Within ML-r2SCAN meta-GGA, neutral Vac(O) in cadmium orthovanadate in Pmc21 (O-rich limit) is found to have an E_f of 4.2 eV.